# Neural-network predictions

Task: estimate the ML-r2SCAN meta-GGA result for Cr2Ga3Fe18As4 [P-6m2].
Answer: logarithmic derivative of the magnetic moment with respect to volume 0.82

Q: What does ML-r2SCAN meta-GGA give for EuPd$_2$Cu$_2$ [I4/mmm, tetragonal]?
A: The logarithmic derivative of the magnetic moment with respect to volume is 0.01.

Q: What does ML-r2SCAN+U give for NaSrMn3P4O14 [Pmn21]?
A: The logarithmic derivative of the magnetic moment with respect to volume is 0.04.

Task: estimate the ML-r2SCAN meta-GGA result for Zr3Mn3VGe2 [Pmm2].
Answer: logarithmic derivative of the magnetic moment with respect to volume 1.28

Q: What does ML-r2SCAN meta-GGA give for Ti$_6$MnSn$_2$ [P$\bar{6}$2m, hexagonal]?
A: The logarithmic derivative of the magnetic moment with respect to volume is 5.35.

Q: What does ML-r2SCAN meta-GGA give for Co$_2$Ni$_5$ [C2/m, monoclinic]?
A: The logarithmic derivative of the magnetic moment with respect to volume is 0.60.

Q: What does ML-r2SCAN+U give for Tl2CaNi(NO2)6 [Fm-3]?
A: The logarithmic derivative of the magnetic moment with respect to volume is -0.04.

Task: estimate the ML-r2SCAN+rVV10 result for Mg$_3$Cu$_2$O$_4$Cl$_2$ [I4/mmm, tetragonal].
Answer: logarithmic derivative of the magnetic moment with respect to volume 0.02

Q: What does ML-r2SCAN+U give for Ca4Fe3RuO12 [P-1]?
A: The logarithmic derivative of the magnetic moment with respect to volume is 0.22.

Q: What does ML-r2SCAN+U give for Mg4FeO4 [C2/m]?
A: The logarithmic derivative of the magnetic moment with respect to volume is 0.21.

Task: estimate the ML-r2SCAN meta-GGA result for AgNi$_4$F$_8$ [C2/m, monoclinic].
Answer: logarithmic derivative of the magnetic moment with respect to volume 0.00

Task: estimate the ML-r2SCAN meta-GGA result for Li$_6$Mg$_2$Cu$_7$ [Immm, orthorhombic].
Answer: logarithmic derivative of the magnetic moment with respect to volume 0.46